Formula & Space group & System & Method & Surface energy σ [J/m²] \\
\hline
Ti6CoZn & I4/mmm & (213) surface & ML-r2SCAN & 2.08 \\
Zn2NiO3 & Immm & (010) surface & ML-r2SCAN+U & 0.99 \\
monoclinic Ni$_{3}$GeBi$_{4}$(001) surface & Cm & - & ML-r2SCAN & 0.24 \\
rhombohedral Mo$_{4}$Ti$_{13}$S$_{3}$N$_{12}$(3$\bar{1}$$\bar{2}$1) surface & R3 & - & ML-PBEsol & 1.86 \\
monoclinic GaTi$_{5}$O$_{11}$(210) surface & P2$_{1}$ & - & ML-r2SCAN & 0.94 \\
tetragonal SiSe(110) surface & I4$_{1}$md & - & ML-r2SCAN+rVV10 & 0.32 \\
Ca3ZnSb2O9 & P63/mmc & (11-20) surface & ML-r2SCAN & 0.96 \\
hexagonal Cu$_{2}$V$_{6}$KSb$_{2}$P(10$\bar{1}$1) surface & P$\bar{6}$m2 & - & ML-r2SCAN+rVV10 & 1.20 \\